Estimates, from a fitted model

ML-estimated band gap [electron volts]:
RbTa3Se2O12, 3.93
BiOCl0.24Br0.76 (P4/nmm), 2.79
Ag2ZnSi3Se8, 2.55
Hg3Te2Cl1.84Br0.16, 2.53
LiGe2P3 (Cmc21), 1.76
K2NbAuSe4, 1.98
Cd3.25Co0.75Sb2I3, 1.61
Na2Fe2GeSe6, 1.37
Bi1.83Cr0.17Te3, 0.13
orthorhombic DyInO3, 4.05
Cs3Sb1.84Bi0.16Cl9, 2.88
Li0.5Zn1.84Ge0.16Ga0.5N3, 2.34
Eu0.4Sr0.6HgSiS4, 2.47
In2S2.65Te0.35, 1.94
Fe0.25O8V2Y0.75Yb, 3.11
In0.53Ga0.3626B0.0074Al0.1As, 0.93
Ba3P1.84V0.16S8, 2.42
Pd(BrO3)2, 1.83
GdBiO3, 3.13
Ag0.8K0.2RhO2, 1.49
Ta0.96Bi0.04O2, 0.29
Rb3DyV2S8, 1.71
ZnSr4Ga2O8, 4.30
Al1.2In0.8FeS4 (Fd-3m), 1.65